Y₁₅Ni₄Mg₅AsSe₁₅ (R3̄m) | ML-r²SCAN+rVV10 | bulk modulus 76 GPa
Sr3Ni3P4Pd (Pc) | ML-DFT (r2SCAN) | shear modulus 45.0 GPa
Nb₄FeCoSi₄Mo₂ (P2) | ML-DFT (r2SCAN) | predicted band gap 0.00 eV
SiB₃ (100) with a CdTe (100) overlayer | ML-r²SCAN+rVV10 (remark: this method failed a lab check) | work of separation 1.90 J/m²
ErAu on BeTe(110) | ML-DFT (r2SCAN) | interface energy -0.43 J/m²
amorphous lanthanum-tin-antimony-tellurium (28 at.% La, 27 at.% Sn, 33 at.% Sb and 12 at.% Te) | ML-r²SCAN+rVV10 (remark: a learned potential made the glass) | formation energy -0.62 eV/atom
a-Si₁₈B₉.₈Ta₆.₁O₆₆ | ML-r²SCAN+rVV10 (remark: a learned potential made the glass) | density 3.18 g/cm³
CaSe₂O₅ (Aea2) | ML-DFT (r2SCAN) | electronic permittivity by r2SCAN 3.22
cubic C (111)/CaF₂ (110) interface | ML-r²SCAN+rVV10 with HSE06 band edges | valence offset (film less substrate) 1.95 eV
Cs₂Se₃ (010)/CaCO₃ (101̄4) interface | ML-r²SCAN+rVV10 with HSE06 band edges | valence offset (film less substrate) 2.58 eV
CaSO₄ (Pnma), neutral vacant Ca site, Ca-rich | ML-DFT (r2SCAN) | formation energy 12.07 eV
Sr3LaIn16Cu4 (Cm) | ML-DFT (r2SCAN) | formation energy -0.32 eV per atom
SrGe₂As₂ (P2/m) | ML-r²SCAN+rVV10 | shear modulus 34.7 GPa
Rb₂CdSiTe₂Se₂ (C2/c) | ML-hybrid DFT (HSE06) | predicted band gap 2.58 eV
K₀.₅Ag₀.₅TaO₃–KSbO₃ heterointerface (substrate: KTaO₃(001)) | an ML model of a dielectric-dependent hybrid + SOC (remark: this method failed a lab check) | hole barrier from the first layer into the second 0.39 eV
Hf-Ir-Pd compound Hf₈IrPd₃ (P4/mmm) | ML-DFT (r2SCAN) | formation energy -0.58 eV per atom